These calculated values have been blurred a little, so none is exact

Within approximate HSE06, a nearest-neighbor pair of a N atom occupying a C site and Ge on the C site in C (Fd-3m) is found to have a ε(+1/0) referenced to the valence band edge of 3.9 eV.
Within approximate HSE06, tungsten at a hafnium site paired with an O_i interstitial in Hf0.5Zr0.5O2 in hafnia's polar orthorhombic form, with Hf and Zr in alternate (001) planes (remark: W_Hf–O_i(-5) may not be converged; some electrons of W_Hf–O_i(-5) may be the host's own) is found to have a ε(-2/-5) above the valence band maximum of 4.47 eV.
Within approximate HSE06, the C_O-Cu_i complex in alpha-Al2O3 (remark: a level of C_O–Cu_i may be missing) is found to have a transition level for +1/0 relative to the VBM of 2.79 eV.
Within approximate HSE06, substitutional S on the Ge site immediately neighbouring F at an interstitial site in diamond-cubic Ge (Fd-3m) is found to have a thermodynamic charge transition level (+1/-1) from the valence band of 0.88 eV.